Machine-learning estimates, not calculations

We ran surrogate hybrid DFT (HSE06) on the Sn–Sn complex (Sn_W–Sn_W) in 2H-WS₂ (P6₃/mmc, #194) (remark: shallow levels aren't counted) and found that its transition level ε(2-/-) measured from the VBM is 0.45 eV.
When the Zr–Ba complex (Zr_Si–Ba_Si) in low quartz (SiO₂) is calculated with ML-predicted hybrid DFT (HSE06) (remark: shallow levels aren't counted), the transition level ε(2-/-) measured from the VBM is 3.63 eV.
We ran estimated hybrid DFT (HSE06) on the F–As complex (Fᵢ–As_N) in wurtzite GaN (remark: shallow levels aren't counted) and found that its transition level ε(2+/3+) measured from the VBM is 0.26 eV.
When interstitial Co next to interstitial N in diamond cubic Si (Fd-3m) is calculated with surrogate hybrid DFT (HSE06) (remark: shallow levels aren't counted), the transition level ε(0/+) measured from the VBM is 0.19 eV.
When the O–Fe complex (Oᵢ–Feᵢ) in alpha-quartz GeO₂ is calculated with ML-estimated hybrid DFT (HSE06) (remark: shallow levels aren't counted), the transition level ε(0/+) measured from the VBM is 2.67 eV.
When the H–Mn complex (Hᵢ–Mn_Ga) in zinc-blende GaAs is calculated with ML-estimated hybrid DFT (HSE06) (remark: shallow levels aren't counted), the transition level ε(2-/0) measured from the VBM is 1.35 eV.
We ran estimated hybrid DFT (HSE06) on the Mn–C complex (Mnᵢ–C_O) in A-type La₂O₃ (remark: shallow levels aren't counted) and found that its transition level ε(3+/5+) measured from the VBM is 2.46 eV.
When W on Hf's site next to a vacancy of Hf in HfO2 (Pca21) is calculated with ML-hybrid DFT (HSE06) (remark: shallow levels aren't counted), the transition level ε(8-/5-) measured from the VBM is 5.62 eV.
When the K–Ge complex (K_Y–Ge_Y) in cubic Y₂O₃ (Ia3̄, #206) is calculated with estimated hybrid DFT (HSE06) (remark: shallow levels aren't counted), the transition level ε(-/+) measured from the VBM is 1.21 eV.
We ran ML-predicted hybrid DFT (HSE06) on I on N's site next to interstitial Li in BN (F-43m) (remark: shallow levels aren't counted) and found that its transition level ε(0/+) measured from the VBM is 5.62 eV.
We ran ML-predicted hybrid DFT (HSE06) on the C–Mn complex (Cᵢ–Mn_Al) in w-AlN (remark: shallow levels aren't counted) and found that its transition level ε(2-/-) measured from the VBM is 4.12 eV.
We ran ML-estimated hybrid DFT (HSE06) on the P–Ge complex (P_O–Ge_In) in Ga1 In1 O4 Zn1 (P2/m, #10) (chemically ordered alloy) (remark: shallow levels aren't counted) and found that its transition level ε(+/2+) measured from the VBM is 1.66 eV.